Mg2RuGa3 (Cmcm); ML-r2SCAN; Young's modulus 120 GPa
Hf<sub>3</sub>Pd<sub>12</sub>Ga (Fmm2, #42); ML-r2SCAN; Young's modulus 183 GPa
ZnB2GeN4 (Pc); ML-r²SCAN+rVV10; Young's modulus 432 GPa
Al4FeCu3Pt (P-3m1); ML-r2SCAN; Young's modulus 164 GPa
In(SeO<sub>3</sub>)Br (P2<sub>1</sub>/c, #14); ML-r²SCAN+rVV10; Young's modulus 61 GPa
Y<sub>2</sub>Ag<sub>2</sub>GeSi (P-6m2, #187); ML-r2SCAN; Young's modulus 118 GPa
Ca<sub>2</sub>PtS<sub>2</sub>O<sub>2</sub> (Aem2, #39); ML-r²SCAN+U; Young's modulus 87 GPa
CeCoCu<sub>2</sub>O<sub>4</sub> (Pnma, #62); ML-r2SCAN; Young's modulus 79 GPa
Cs<sub>3</sub>(TeO<sub>3</sub>)P (P3, #143); ML-r2SCAN; Young's modulus 16.8 GPa
La<sub>2</sub>Cr<sub>3</sub>Sn (R-3m, #166); ML-r2SCAN; Young's modulus 83 GPa
Y2AuGe3 (Imm2); ML-r2SCAN; Young's modulus 93 GPa
Sr<sub>2</sub>CuO<sub>2</sub>F<sub>2</sub> (I4/mmm, #139); ML-r2SCAN; Young's modulus 136 GPa
Na<sub>2</sub>Mg<sub>3</sub>Pb<sub>2</sub> (P4<sub>2</sub>/mcm, #132); ML-r2SCAN; Young's modulus 43.4 GPa
BaAu<sub>4</sub>Ga<sub>2</sub>Al (R-3m, #166); ML-r2SCAN; Young's modulus 65 GPa
Ni3Zn2Ir4Te6 (P-3m1); ML-r²SCAN+rVV10; Young's modulus 101 GPa
SrCaBN (I4/mmm, #139); ML-r2SCAN; Young's modulus 55 GPa